Calculated results with some random noise added

monoclinic HfZrO4 (space group Pc, monoclinic), Y–Ti defect pair (Y_Hf–Ti_Hf), ordered alloy phase by approximate DFT-HSE06 (remark: the host may rearrange around Ti_Hf–Y_Hf(+1)) → (+/0) level relative to the valence band maximum 0.43 eV
monoclinic ZrO2, La–La defect pair (La_Zr–La_Zr) by approximate DFT-HSE06 (remark: the host may rearrange around La_Zr–La_Zr(0)) → (0/2-) level relative to the valence band maximum 1.43 eV
polar orthorhombic HfO2, Zr hopping between interstitial positions, +2 charge state, unpaired electrons: 2 by approximate DFT-r2SCAN (remark: The search reached its limit of time before it had tried every likely hop, so a lower path is likelier than usual; r2SCAN's barrier changed by +0.51 eV from the smaller supercell to the larger, so it may not be converged in the cell's size; If the spin changes on the way, to 0 unpaired electrons, the barrier in r2SCAN could be as low as 2.00 eV; If the spin changes on the way, to 0 unpaired electrons, the barrier in HSE06 could be as low as 2.05 eV) → migration energy barrier Em parallel to the (0 1 0) plane 2.36 eV
4H-SiC, N–As defect pair (N_i–As_Si) by approximate DFT-HSE06 → (2+/+) level's depth below the conduction band minimum 2.53 eV
monoclinic Ga2O3, Zn–Sn defect pair (Zn_Ga–Sn_Ga) by approximate DFT-HSE06 → pairing energy (Sn_Ga[+] + Zn_Ga[+] ⇌ (Sn_Ga–Zn_Ga)[2+], positive = bound) 0.09 eV
sapphire (Al2O3), Zn–Ga defect pair (Zn_Al–Ga_Al) by approximate DFT-HSE06 (remark: some electrons of Ga_Al–Zn_Al(-3) may be the host's own; some electrons of Ga_Al(-2) may be the host's own) → pairing energy (Fermi energy at the conduction band edge, positive = bound) -0.96 eV
Si, Ga–B defect pair (Ga_Si–B_Si) by approximate DFT-HSE06 → pairing energy (neutral defects, positive = bound) 0.25 eV
wurtzite BeO, P hopping between interstitial positions, +5 charge state by approximate DFT-HSE06 (remark: In r2SCAN another form that isn't compact lies up to 0.1 eV below the one that the barrier counts from) → migration energy barrier Em parallel to the (0 0 1) plane 3.14 eV
AlN (space group P63mc), Si migration by the interstitial mechanism, wurtzite, charge +4 by approximate DFT-r2SCAN (remark: r2SCAN's barrier changed by +0.40 eV from the smaller supercell to the larger, so it may not be converged in the cell's size) → migration energy barrier Em parallel to the (0 0 1) plane 2.89 eV
zinc-blende GaP (space group F-43m), O on P's site next to Si on Ga's site by approximate DFT-HSE06 (remark: O_P–Si_Ga(-2) has rearranged away from the named sites) → pairing energy (Fermi energy at the conduction band edge, positive = bound) 1.63 eV
ZnO, H–In defect pair (H_i–In_Zn) by approximate DFT-HSE06 → pairing energy (In_Zn[+] + H_i[+] + 2 e⁻ ⇌ (In_Zn–H_i)[0], positive = bound) -0.21 eV
diamond (C), vacancy–Al defect pair (V_C–Al_C) by approximate DFT-HSE06 → pairing energy (Al_C[-] + V_C[0] ⇌ (Al_C–V_C)[-], positive = bound) 6.87 eV
rutile GeO2 (space group P42/mnm, tetragonal), vacancy–N defect pair (V_O–N_O) by approximate DFT-HSE06 (remark: N_O–v_O(+4) may not be converged) → (4+/2+) level's depth below the conduction band minimum 3.3 eV
α-CaF2, H–O defect pair (H_i–O_F) by approximate DFT-HSE06 → pairing energy (O_F[-] + H_i[-] ⇌ (O_F–H_i)[2-], positive = bound) -0.6 eV
tetragonal SrTiO3 (space group I4/mcm, tetragonal), Nb–F defect pair (Nb_Ti–F_O) by approximate DFT-HSE06 (remark: sensitive to the host's soft mode; the perfect host can distort, which the reference lacks) → pairing energy (Fermi level at the host's own trapped hole's level, positive = bound) -0.22 eV
bixbyite In2O3, Hf–Ga defect pair (Hf_In–Ga_In) by approximate DFT-HSE06 → pairing energy (neutral defects, positive = bound) 0.08 eV
GaN, Sn–Cd defect pair (Sn_Ga–Cd_Ga) by approximate DFT-HSE06 → (+/0) level relative to the valence band maximum 0.23 eV
GaAs, Ge hopping between interstitial positions, +2 charge state by approximate DFT-r2SCAN → 3D migration barrier 1.48 eV